| Compound | Space group | Theory | K0 [GPa] |
|---|---|---|---|
| BaAuAl2 | Cmcm | ML-DFT (r2SCAN) | 51.7 |
| BaMg₂Al₉ | P6/mmm, No. 191 | ML-DFT (r2SCAN) | 60 |
| Zr₅Bi₃ | P2₁/c, No. 14 | ML-DFT (r2SCAN) | 97 |
| Mg3Co10Si6Rh10 | I4/mmm | ML-DFT (r2SCAN) | 201 |